Surrogate-model predictions

tetragonal Hf₃Ge₂(100) on fcc Au(100) by ML-predicted r²SCAN+rVV10 => work of separation 3.55 J/m²
Fm-3m ZrB12(100) on Fd-3m LiGa(111) by ML-predicted r²SCAN+rVV10 => work of separation 2.21 J/m²
fcc Ag(100) on tetragonal Cu₂CdSiTe₄(103) by ML-predicted r²SCAN+rVV10 (remark: this method failed a lab check: work of separation) => work of separation 1.01 J/m²
Be(0001) deposited on K-terminated KMgF₃(001) by ML-predicted r²SCAN+rVV10 (remark: this method failed a lab check: a work of adhesion's change between two substrates) => work of separation 0.27 J/m²
monoclinic Pd₇Se₂(101̄) on orthorhombic GeS(001) by ML-predicted r²SCAN+rVV10 (remark: this method failed a lab check: work of separation) => work of separation 1.42 J/m²
tetragonal Y₂BiO₂(103) on bcc Li(110) by ML-predicted r²SCAN+rVV10 => work of separation 1.21 J/m²
rhombohedral CaCN₂(011̄2) on rhombohedral La₄Ti₃O₁₂(011̄2) by ML-predicted r²SCAN+rVV10 => work of separation 0.84 J/m²
B2 TbMg(100) on orthorhombic Ca₃AsN(100) by ML-predicted r²SCAN+rVV10 (remark: this method failed a lab check: work of separation) => work of separation 1.41 J/m²